interface of InP1−xSbx (x = 0.375) with InxGa1−xSb (x = 0.6875) (substrate: In0.625Al0.375Sb(001)) / ML-HSE06 with spin–orbit coupling (remark: this method failed a lab check) / CBO (In0.6875Ga0.3125Sb relative to InP0.625Sb0.375) 0.24 eV
interface of CdTe with ZnxCd1−xS (x = 0.3125) (substrate: Zn0.5625Cd0.4375Te(001)) / ML-HSE06 with spin–orbit coupling (remark: this method failed a lab check) / CBO (Zn0.3125Cd0.6875S relative to CdTe) -0.56 eV
In0.875Ga0.125P/In0.0625Al0.9375As0.9375Sb0.0625 on AlAs0.8125Sb0.1875(001) / ML-HSE06 with spin–orbit coupling (remark: this method failed a lab check) / CBO (In0.0625Al0.9375As0.9375Sb0.0625 relative to In0.875Ga0.125P) 0.37 eV
interface of Si0.5625Ge0.3125Sn0.125 with Si0.875Ge0.0625Sn0.0625 (substrate: Si0.75Ge0.25(001)) / ML-HSE06 with spin–orbit coupling (remark: this method failed a lab check) / CBO (Si0.875Ge0.0625Sn0.0625 relative to Si0.5625Ge0.3125Sn0.125) -0.10 eV
interface of AlxGa1−xP (x = 0.3125) with GaAs1−xPx (x = 0.75) (substrate: GaAs(001)) / ML-HSE06 with spin–orbit coupling (remark: this method failed a lab check) / CBO (GaAs0.25P0.75 relative to Al0.3125Ga0.6875P) 0.18 eV
interface of Al0.5625Ga0.4375As0.8125Sb0.1875 with AlxGa1−xAs (x = 0.0625) (substrate: GaAs(110)) / ML-HSE06 with spin–orbit coupling (remark: this method failed a lab check) / CBO (Al0.0625Ga0.9375As relative to Al0.5625Ga0.4375As0.8125Sb0.1875) -0.16 eV
interface of GaAs1−xPx (x = 0.8125) with Zn0.8125Mg0.1875S0.6875Te0.3125 (substrate: GaAs(001)) / ML-HSE06 with spin–orbit coupling (remark: this method failed a lab check) / CBO (Zn0.8125Mg0.1875S0.6875Te0.3125 relative to GaAs0.1875P0.8125) 0.08 eV
interface of AlSb with Zn0.8125Mg0.1875S0.25Te0.75 (substrate: InP(001)) / ML-HSE06 with spin–orbit coupling (remark: this method failed a lab check) / CBO (Zn0.8125Mg0.1875S0.25Te0.75 relative to AlSb) 0.00 eV
interface of In0.3125Ga0.6875As0.1875Sb0.8125 with InxAl1−xAs (x = 0.75) (substrate: InP0.6875Sb0.3125(001)) / ML-HSE06 with spin–orbit coupling (remark: this method failed a lab check) / CBO (In0.75Al0.25As relative to In0.3125Ga0.6875As0.1875Sb0.8125) -0.28 eV
interface of ZnxCd1−xSe (x = 0.1875) with In0.5Al0.3125Ga0.1875As (substrate: InP(001)) / ML-HSE06 with spin–orbit coupling (remark: this method failed a lab check) / CBO (In0.5Al0.3125Ga0.1875As relative to Zn0.1875Cd0.8125Se) 0.29 eV
In0.1875Al0.125Ga0.6875As/Al0.8125Ga0.1875As0.5625P0.4375 on GaAs(001) / ML-HSE06 with spin–orbit coupling (remark: this method failed a lab check) / CBO (Al0.8125Ga0.1875As0.5625P0.4375 relative to In0.1875Al0.125Ga0.6875As) 0.06 eV
MgTe/Hg0.6875Cd0.125Mg0.1875Te on CdTe(110) / ML-HSE06 with spin–orbit coupling (remark: this method failed a lab check) / CBO (Hg0.6875Cd0.125Mg0.1875Te relative to MgTe) -1.58 eV
interface of AlxGa1−xP (x = 0.875) with In0.25Al0.75As0.6875Sb0.3125 (substrate: In0.375Al0.625As(001)) / ML-HSE06 with spin–orbit coupling (remark: this method failed a lab check) / CBO (In0.25Al0.75As0.6875Sb0.3125 relative to Al0.875Ga0.125P) 0.69 eV
interface of Zn0.0625Mg0.9375S0.875Se0.125 with AlxGa1−xAs (x = 0.1875) (substrate: GaAs(001)) / ML-HSE06 with spin–orbit coupling (remark: this method failed a lab check) / CBO (Al0.1875Ga0.8125As relative to Zn0.0625Mg0.9375S0.875Se0.125) -0.27 eV
interface of AlxGa1−xP (x = 0.9375) with AlxGa1−xAs (x = 0.25) (substrate: ZnS(001)) / ML-HSE06 with spin–orbit coupling (remark: this method failed a lab check) / CBO (Al0.25Ga0.75As relative to Al0.9375Ga0.0625P) 0.50 eV
interface of AlAs1−xSbx (x = 0.0625) with Ge1−xSix (x = 0.03125) (substrate: InP(001)) / ML-HSE06 with spin–orbit coupling (remark: this method failed a lab check) / CBO (Ge0.96875Si0.03125 relative to AlAs0.9375Sb0.0625) -0.35 eV
interface of In0.1875Ga0.8125As0.625Sb0.375 with AlP1−xSbx (x = 0.75) (substrate: InP(001)) / ML-HSE06 with spin–orbit coupling (remark: this method failed a lab check) / CBO (AlP0.25Sb0.75 relative to In0.1875Ga0.8125As0.625Sb0.375) 0.50 eV
In0.125Ga0.875As/ZnSe on GaAs(001) / ML-HSE06 with spin–orbit coupling (remark: this method failed a lab check) / CBO (ZnSe relative to In0.125Ga0.875As) 0.26 eV
ZnSe/In0.75Ga0.25P on GaAs(110) / ML-HSE06 with spin–orbit coupling (remark: this method failed a lab check) / CBO (In0.75Ga0.25P relative to ZnSe) -0.11 eV
interface of InxAl1−xAs (x = 0.875) with AlAs1−xSbx (x = 0.75) (substrate: InP(001)) / ML-HSE06 with spin–orbit coupling (remark: this method failed a lab check) / CBO (AlAs0.25Sb0.75 relative to In0.875Al0.125As) 0.89 eV
In0.4375Ga0.5625As/Cd0.5625Mg0.4375S on GaAs(001) / ML-HSE06 with spin–orbit coupling (remark: this method failed a lab check) / CBO (Cd0.5625Mg0.4375S relative to In0.4375Ga0.5625As) 0.23 eV
interface of InxAl1−xAs (x = 0.625) with InxGa1−xAs (x = 0.75) (substrate: Al0.25Ga0.75Sb(110)) / ML-HSE06 with spin–orbit coupling (remark: this method failed a lab check) / CBO (In0.75Ga0.25As relative to In0.625Al0.375As) -0.39 eV
interface of In0.1875Ga0.8125As0.1875P0.8125 with In0.1875Al0.375Ga0.4375As (substrate: AlP0.8125Sb0.1875(001)) / ML-HSE06 with spin–orbit coupling (remark: this method failed a lab check) / CBO (In0.1875Al0.375Ga0.4375As relative to In0.1875Ga0.8125As0.1875P0.8125) -0.06 eV
interface of AlxGa1−xAs (x = 0.0625) with InP (substrate: InP(001)) / ML-HSE06 with spin–orbit coupling (remark: this method failed a lab check) / CBO (InP relative to Al0.0625Ga0.9375As) 0.06 eV